Estimates, from a fitted model

For each compound: ML-estimated bandgap [eV]; ML-estimated volume per atom [Å³]; ML-estimated formation enthalpy [eV/at.]; ML-estimated room-temperature thermal conductivity [W/(m K)]; ML-estimated highest optical phonon frequency [wavenumbers]
SBrAu = 1.88, 26.0, -0.11, 1.1, 417
CsSc(SO3)2 = 5.46, 16.54, -2.23, 1.8, 1076
La3AsS5Cl2 = 2.99, 25.0, -1.99, 1.0, 387
Mg0.26Cd0.74Te = 1.94, 33.3, -0.63, 2.2, 249
Sn0.1Ge0.9S = 1.51, 21.6, -0.35, 1.1, 336
Sc3NiGaS7 = 1.38, 19.27, -1.60, 2.2, 423
Al1.95Ga0.05O3 = 8.48, 8.66, -3.45, 16, 807
TlVSe2 = 0.39, 22.9, -0.68, 0.9, 271
Cd2SnCl2Br4 = 3.45, 29.0, -1.04, 0.50, 222
Sn0.02Pb0.98Cl2 = 4.30, 26.1, -1.24, 0.59, 225
La0.02Gd0.98CoO2.968 = 1.33, 10.59, -2.60, 4.8, 669
Si3AsP2 = 1.73, 21.1, -0.30, 15, 545
KC2Br5S2H5 = 3.87, 20.6, -0.39, 0.8, 2601
MgCu2SnSe4 = 1.18, 23.8, -0.62, 2.7, 294
As2Pd3S8 = 1.85, 22.2, -0.27, 3.8, 482
Ca0.5Pb0.5F2 = 6.31, 15.51, -3.25, 1.6, 360
Pb2Mn4O9Cl2 (C2/m) = 1.65, 13.86, -1.68, 2.2, 681
TeSb2S2 = 0.83, 27.2, -0.26, 0.9, 267
Li7Y3VN7 = 2.15, 11.29, -1.13, 4.1, 745
BaYLiS3 = 3.31, 23.6, -2.24, 1.8, 345
Cs2C16GeH22N6F2 = 3.85, 11.28, -0.23, 1.8, 3298
CaAg2SiS4 = 2.28, 21.0, -0.98, 0.60, 523
K2MoSe4 = 1.76, 31.5, -0.87, 1.1, 363
Na2HfF2(SeO3)2 = 4.81, 14.38, -2.19, 1.3, 847